Neural-network predictions for real and hypothetical materials (not first-principles results):

BaAg2Se2 (barium silver selenide) (space group I4/mmm) by ML-r2SCAN + SOC -> CB spin-splitting coefficient α 0.0000 eV Å
YGeAsO6 (space group P-31c) by ML-r2SCAN + SOC -> CB spin-splitting coefficient α 0.0000 eV Å